{"formula": "MoW3O12", "sg": "C2/m", "case": "(201) surface, from the bulk band edges", "xc": "ML-r2SCAN", "IP [eV]": 8.76}